# Surrogate-model predictions for real and hypothetical materials (not first-principles results)

- In₀.₇₅Al₀.₂₅P₀.₉₃₇₅Sb₀.₀₆₂₅–In₀.₅Al₀.₅As₀.₈₇₅P₀.₁₂₅ heterointerface, strained to InP (001): ML-HSE06 with spin–orbit coupling (remark: this method failed a lab check) conduction band lineup (In₀.₅Al₀.₅As₀.₈₇₅P₀.₁₂₅ measured from In₀.₇₅Al₀.₂₅P₀.₉₃₇₅Sb₀.₀₆₂₅) 0.00 eV
- SrLaCuAlO5 in P-1: ML-r²SCAN hole mass 0.72 mₑ